{"compound": "Rh (111) on BeAl2O4 (101) (olivine type)", "method": "ML-r2SCAN+rVV10", "remark": "this method failed a lab check", "interfacial work of separation [J/m²]": 1.41}
{"compound": "orthorhombic MoCo3Ta4", "space_group": "Pmmm", "method": "ML-DFT-r2SCAN", "free-carrier plasma frequency [eV]": 3.77}
{"compound": "hexagonal Na2Cs", "space_group": "P63/mmc", "method": "ML-DFT-r2SCAN", "free-carrier plasma frequency [eV]": 2.65}
{"compound": "W (110) on Li2O (110) (antifluorite type)", "method": "ML-r2SCAN+rVV10 with HSE06 band edges", "electron Schottky barrier [eV]": 2.87}
{"compound": "orthorhombic Ni4Si2O9H2", "space_group": "Cmc21", "method": "ML-DFT-r2SCAN", "static dielectric constant ε_0": 7.1}
{"compound": "trigonal PbTlLiCl6", "space_group": "P-31c", "method": "ML-r2SCAN+rVV10", "shear modulus [GPa]": 10.4}
{"compound": "In0.375Ga0.625As/In0.5Ga0.5As on InAs(001)", "method": "ML-HSE06 + SOC", "remark": "this method failed a lab check", "conduction-band edge of the second layer above that of the first layer [eV]": 0.03}
{"compound": "monolayer MoS2 on Nb(100)", "method": "ML-r2SCAN+rVV10", "energy per unit area to separate the interface into unrelaxed slabs [J/m²]": 3.17}